formula & symmetry & system & theory & γ$_{surf}$ [J/m²] \\
\hline
orthorhombic ordered Hf$_{0.25}$Ti$_{0.75}$Sb & Cmmm & (0 2 1) slab & ML-DFT (r2SCAN) & 0.9 \\
orthorhombic La2 Te3 & Pnma & (1 0 1) slab & ML-DFT (r2SCAN) & 0.5 \\